Properties predicted by machine learning for possibly hypothetical materials:

We ran ML-r2SCAN meta-GGA on CdZnHf3As2O13 (P21) (T = 300 K) and found that its frequency below which heat is carried (90%) is 214 cm-1.

When SnHgTl2S4 (I-42m) (T = 300 K) is calculated with ML-r2SCAN meta-GGA, the frequency below which heat is carried (90%) is 135 cm-1.

When W4ScY3N12 (R-3m) (T = 300 K) is calculated with ML-r2SCAN meta-GGA, the frequency below which heat is carried (90%) is 194 cm-1.

When Rh2Ti3Se7S (Cm) (at 300 K) is calculated with ML-r2SCAN+rVV10, the frequency below which heat is carried (90%) is 98 cm-1.

We ran ML-r2SCAN meta-GGA on Ta2Gd2O7F2 (Pm) (T = 300 K) and found that its frequency below which heat is carried (90%) is 220 cm-1.

We ran ML-r2SCAN+U on CaV2P2O8 (C2/c) (T = 300 K) and found that its frequency below which heat is carried (90%) is 209 cm-1.

We ran ML-r2SCAN meta-GGA on Ga2Cd2S5 (C2) (T = 300 K) and found that its frequency below which heat is carried (90%) is 64.5 cm-1.

We ran ML-r2SCAN meta-GGA on Ga2Sr2O5 (P1) (T = 300 K) and found that its frequency below which heat is carried (90%) is 140 cm-1.

When NASICON-type SrTi4P6O24 (T = 300 K) is calculated with ML-r2SCAN meta-GGA, the frequency below which heat is carried (90%) is 360 cm-1.

We ran ML-r2SCAN meta-GGA on V5K3O14 (P31m) (T = 300 K) and found that its frequency below which heat is carried (90%) is 500 cm-1.

We ran ML-r2SCAN+rVV10 on ZnGaCsSe3 (Cmcm) (T = 300 K) and found that its frequency below which heat is carried (90%) is 123 cm-1.

We ran ML-r2SCAN+rVV10 on As2S3 (P-3m1) (T = 300 K) and found that its frequency below which heat is carried (90%) is 158 cm-1.